Machine-learning estimates:

ML-r²SCAN+U run on tetragonal lead tetroxide (Pb₃O₄) in P4̄2₁c, tetragonal, for T = 300 K finished: isotopically pure lattice thermal conductivity = 1.18 W/(m K)
ML-r²SCAN with HSE06 band edges run on Ni3Si on BeTe(001) (remark: this method failed a lab check) finished: electron barrier = 1.98 eV
ML-DFT (r2SCAN) run on Au impurity in Cu at T = 400 K finished: free energy of segregation to grain boundaries = -0.34 eV
ML-r²SCAN+U run on triclinic Na₂Ag₂O₇ in P1̄, triclinic, for T = 300 K finished: isotopically pure lattice thermal conductivity = 1.79 W/(m K)
ML-DFT (r2SCAN) run on ZnGeN2 in I-42d, (110) surface, from the bulk band edges finished: ionization energy = 6.20 eV
ML-DFT (r2SCAN) run on glassy B₄₀C₂₁H₃₉ (at.%, 2.160 g/cm3) (remark: a learned potential made the glass) finished: static dielectric constant = 9.0
ML-DFT (r2SCAN) run on V in Ta at 550 K finished: free energy of segregation to grain boundaries = -0.36 eV
ML-hybrid DFT (HSE06) run on monoclinic GaSc(SbO₄)₂ in P2₁/m, monoclinic finished: predicted band gap = 3.48 eV